Within ML-r²SCAN, the LaNiRhSi2(001) surface [P4/nmm] is found to have a work function Φ of 2.18 eV.
Within ML-HSE06 with spin–orbit coupling, a HgS1−xTex (x = 0.0625)/MgS heterostructure, coherently strained to (001)-oriented GaAs (remark: this method failed a lab check) is found to have a hole barrier from the first layer into the second layer of 1.75 eV.
Within ML-r²SCAN+rVV10, Ca4Ac2Sb3Te3 [P-6m2] is found to have an estimated bandgap energy of 0.00 eV.
Within ML-r²SCAN, Ba2AgGa2 [R-3m] is found to have an electron-phonon resistivity at 300 K of 80 μΩ-cm.
Within ML-r²SCAN0, Ra3SiO5 [I4/mcm] is found to have a static dielectric constant ε_0 of 20.7.
Within ML-r²SCAN+rVV10 with HSE06 band edges, As on Se's site in K2GeSe3 [P-1] (remark: further charges may be stable) is found to have a (0/+1) defect level above the top of the valence band of 0.82 eV.
A substitutional samarium impurity at the lanthanum site (Sm_La) in LaAlS3 [R-3c] (at the chemical potential limit most favorable to the defect) was studied in ML-r²SCAN with HSE06 band edges (remark: further charges may be stable), where its formation energy for E_F in the middle of the band gap equals 0.19 eV.
A dilute Ge solute in Bi [R-3m] was studied in ML-r²SCAN+rVV10, where its solution enthalpy referenced to the pure solute element equals 0.67 eV.
an In0.6875Al0.1875Ga0.125As/GaAs1−xSbx (x = 0.5) heterostructure, coherently strained to (001)-oriented InP was studied in ML-HSE06 with spin–orbit coupling (remark: this method failed a lab check), where its electron barrier from the first layer into the second layer equals 0.37 eV.
Li2MnF5 [P21/c] was studied in ML-HSE, where its estimated bandgap energy equals 4.02 eV.
Ti solute in Ru at 450 K was studied in ML-r²SCAN, where its grain boundary segregation free energy equals -0.28 eV.
a-In13Te6Se81 was studied in ML-r²SCAN+rVV10 (remark: a learned potential made the glass), where its Young's modulus equals 17.7 GPa.
HfAs3Ru [Cmcm] was studied in ML-r²SCAN+rVV10, quasi-harmonic to first order, where its α_V/3 at 300 K (r2SCAN) equals 9.2 10⁻⁶/K.
Within ML-r²SCAN+rVV10 with HSE06 band edges, Cu2ZnSnSe4(100) on a ZnAl2Se4(100) substrate, lattice match 2 is found to have a hole barrier from the film into the substrate of 1.07 eV.
Within ML-r²SCAN+rVV10, Be2CdZnTe4 [P-42m] (temperature: 300) is found to have an average lattice thermal conductivity κ_L at 300 K without isotope scattering (Boltzmann transport equation, r2SCAN) of 9.6 W m-1 K-1.
Ca migration by the vacancy mechanism in Ca6Pd2Y [Immm] (path: the easiest) was studied in ML-r²SCAN on a learned potential's paths, where its activation barrier for hopping equals 0.43 eV.
a-Sb21Te29Se50 was studied in ML-r²SCAN+D3 (remark: a learned potential made the glass), where its form. energy equals -0.03 eV per atom.
La0.5Y0.5GaO3/LaAlO3 on Sr0.5Pb0.5Zr0.75Ti0.25O3(001) was studied in an ML model of a dielectric-dependent hybrid with spin–orbit coupling (remark: this method failed a lab check), where its hole barrier from the first layer into the second layer equals -0.19 eV.
Within ML-r²SCAN+rVV10, C9H18N2O2 [P-1] is found to have a m_h* of 10.9 m0.
Within ML-RPBE, the Cu2C2Se(100) surface [Pm] is found to have a RPBE adsorption energy of N of 1.98 eV.
Ca2ZnSiTe2S2 [C2] was studied in ML-r²SCAN, where its average lattice thermal conductivity κ_L at 300 K without isotope scattering (Boltzmann transport equation, r2SCAN) equals 1.10 W m-1 K-1.
an In0.1875Al0.0625Ga0.75As/ZnxCd1−xS (x = 0.6875) heterostructure, coherently strained to (001)-oriented Zn0.6875Cd0.3125S was studied in ML-HSE06 with spin–orbit coupling (remark: this method failed a lab check), where its hole barrier from the first layer into the second layer equals 1.66 eV.
monolayer MoS2 on HfN(100) was studied in ML-r²SCAN+rVV10 with HSE06 band edges (remark: this method failed a lab check), where its n-type Schottky barrier height equals 0.32 eV.
Within ML-PBE0, BaGa3AgO6 [Pna21] is found to have a static dielectric constant ε_0 of 11.2.
Within ML-RPBE, the (10-1) surface of Mn6Ge5W9 [C2] is found to have a RPBE adsorption energy of C of 1.25 eV.
Within an ML model of a learned potential, a-(Al2O3)0.519(Ta2O5)0.333(SiO2)0.148 is found to have a specific mass of 4.82 g cm⁻³.
Within ML-r²SCAN+rVV10, Ac2MgHfS6 [Pbam] is found to have an estimated bandgap energy of 1.66 eV.
Ba2FeCoSb2O10 [C2/c] was studied in ML-HSE06, on the structure from r²SCAN+U, where its high-frequency dielectric constant ε_∞ equals 4.00.
Mg6Zn15GaCu2Au12 [P-42m] was studied in ML-r²SCAN, where its plasma frequency ω_p equals 6.26 eV.
a-(ZrO2)0.58(BaO)0.23(HfO2)0.19 was studied in ML-r²SCAN (remark: a learned potential made the glass), where its ε(0) equals 19.3.
Within an ML model of the study of a defect (r²SCAN, against HSE06's band edges), interstitial copper (Cu_i) in La2MoO6 [I-42m] (remark: further charges may be stable) is found to have a mid-gap defect formation energy in the most favourable chemical-potential limit of 1.14 eV.
ScPd3 on GaN(0001) was studied in ML-r²SCAN, where its areal energy density of the interface equals 1.13 J/m2.